ML-DFT-r2SCAN gives barium carbide (C2/m, No. 12) (remark: without LO-TO splitting) a highest optical phonon frequency at Γ of 1960 cm-1.
ML-r2SCAN+rVV10 predicts that AlGa2Ti2 (P4/m, No. 83) (remark: without LO-TO splitting) has a highest optical phonon frequency at Γ of 342 cm-1.
ML-DFT-r2SCAN gives C20H10O4 (P-1, No. 2) (remark: without LO-TO splitting) a highest optical phonon frequency at Γ of 3167 cm-1.
ML-r2SCAN+U predicts that GaO4Si (P2_1/c, No. 14) (remark: without LO-TO splitting) has a highest optical phonon frequency at Γ of 1106 cm-1.
ML-DFT-r2SCAN predicts that Ca2PaTaF12 (P1) (remark: without LO-TO splitting) has a highest optical phonon frequency at Γ of 603 cm-1.
ML-r2SCAN+rVV10 gives Cs8ErI4Cl7 (I-42m) (remark: without LO-TO splitting) a highest optical phonon frequency at Γ of 212 cm-1.
ML-DFT-r2SCAN predicts that Al5O9Ti (P-1, No. 2) (remark: without LO-TO splitting) has a highest optical phonon frequency at Γ of 828 cm-1.
ML-DFT-r2SCAN gives Rh3RuZr (Pm-3m, No. 221) (remark: without LO-TO splitting) a highest optical phonon frequency at Γ of 222 cm-1.
ML-DFT-r2SCAN gives Li4P4O8N4H4·4H2O (P-1, No. 2) (remark: without LO-TO splitting) a highest optical phonon frequency at Γ of 3515 cm-1.
ML-r2SCAN+U gives Ba2Fe3O9Pb (P1, No. 1) (remark: without LO-TO splitting) a highest optical phonon frequency at Γ of 628 cm-1.
ML-r2SCAN+U predicts that KMn3O6 (C2/m) (remark: without LO-TO splitting) has a highest optical phonon frequency at Γ of 633 cm-1.
ML-DFT-r2SCAN gives cuspidine-type F2O7Si2Sr4 (remark: without LO-TO splitting) a highest optical phonon frequency at Γ of 1012 cm-1.